crystal & symmetry & functional & photon energy at which the direct absorption coefficient reaches 10 μm⁻¹ [eV] \\
\hline
InLuO$_4$SmTl & P1, triclinic & ML-r²SCAN+rVV10 shifted to the HSE06 gap & 2.8 \\
AgS$_3$Sb & C2/m, monoclinic & ML-r²SCAN shifted to the HSE06 gap & 1.6 \\
AsNi$_2$O$_8$Pa & P6$_3$/mcm, hexagonal & ML-r²SCAN+U shifted to the HSE06 gap & 2.0 \\
olivine-type CaInS$_4$Yb & - & ML-r²SCAN+rVV10 shifted to the HSE06 gap & 2.7 \\
GaRb$_3$S$_3$ & C2, monoclinic & ML-r²SCAN+rVV10 shifted to the HSE06 gap & 4.5 \\
Cl$_6$Cs$_2$IrLi & P-3m1, trigonal & ML-r²SCAN+rVV10 shifted to the HSE06 gap & 5.4 \\
Ca3Mn2HfO9 & P63/mmc & ML-r²SCAN+U shifted to the HSE06 gap & 4.1 \\
CrO$_4$Y$_2$ & P4mm, tetragonal & ML-r²SCAN+U shifted to the HSE06 gap & 3.0 \\
As$_{18}$Ba$_9$Ce$_6$Sn$_2$Th & C2/m, monoclinic & ML-r²SCAN+rVV10 shifted to the HSE06 gap & 1.3 \\
Br$_8$Cs$_4$PoRuS & P-1, triclinic & ML-r²SCAN+rVV10 shifted to the HSE06 gap & 3.2 \\
AlBr$_4$NaO$_{12}$ & P1, triclinic & ML-r²SCAN shifted to the HSE06 gap & 5.7 \\
HfMn3Cu9Pb4O24 & P31m & ML-r²SCAN+U shifted to the HSE06 gap & 2.2 \\
Cs$_3$O$_4$Ta & Pmn2$_1$, orthorhombic & ML-r²SCAN shifted to the HSE06 gap & 6.3 \\
EuMn$_2$O$_8$V$_2$ & R-3, rhombohedral & ML-r²SCAN+U shifted to the HSE06 gap & 1.5 \\
C4SCl4 & Pc & ML-r²SCAN+rVV10 shifted to the HSE06 gap & 4.6 \\
Ba5Ta4O15 & P-3m1 & ML-r²SCAN shifted to the HSE06 gap & 5.4 \\
YBiO2S & P21/m & ML-r²SCAN shifted to the HSE06 gap + spin-orbit coupling & 3.5 \\
K3Y(PO4)2 & P21 & ML-r²SCAN shifted to the HSE06 gap & 8.1 \\
Cl$_6$MnPu & C2/m, monoclinic & ML-r²SCAN+U shifted to the HSE06 gap & 2.3 \\
rhombohedral lithium titanium phosphate & - & ML-r²SCAN shifted to the HSE06 gap & 4.6 \\
Na$_2$O$_3$Ra$_2$ & C2/m, monoclinic & ML-r²SCAN+rVV10 shifted to the HSE06 gap & 4.2 \\
AcSe$_3$Si & P2$_1$/c, monoclinic & ML-r²SCAN+rVV10 shifted to the HSE06 gap & 3.7 \\
Nd(HF)(AsF4)2F & I-4, no. 82 & ML-r²SCAN shifted to the HSE06 gap & 7.6 \\
Hf$_2$O$_6$Po & P1, triclinic & ML-r²SCAN shifted to the HSE06 gap & 4.6 \\
CuCd2GaS4 & Cm & ML-r²SCAN shifted to the HSE06 gap & 2.7 \\
La$_3$MnRb$_3$S$_8$ & R-3m, rhombohedral & ML-r²SCAN+rVV10 shifted to the HSE06 gap & 2.3 \\
In$_7$O$_{12}$Sc & R-3, rhombohedral & ML-r²SCAN shifted to the HSE06 gap & 4.4 \\
LiSr5GaN3F5 & Pnma & ML-r²SCAN shifted to the HSE06 gap & 3.8 \\
AgS$_4$ScZr & Imma, orthorhombic & ML-r²SCAN shifted to the HSE06 gap & 2.5 \\
CN2S2Cl2 & P21/m & ML-r²SCAN+rVV10 shifted to the HSE06 gap & 3.5 \\
O$_{12}$Ta$_2$Zn$_7$ & C2/c, monoclinic & ML-r²SCAN shifted to the HSE06 gap & 5.2 \\
LuO$_6$PdSb & P312, trigonal & ML-r²SCAN shifted to the HSE06 gap & 3.9 \\